crystal, space group, functional, A^U
Hf5Sn2Ta, I4/mmm, ML-r2SCAN meta-GGA, 0.93
CsAg, Fm-3m, ML-r2SCAN meta-GGA, 1.27